Predictions of a model fitted to DFT (not calculations):

ML-r2SCAN shifted to the HSE06 gap gives GaZrNbO6 [R-3m] a birefringence at 589 nm of 0.102.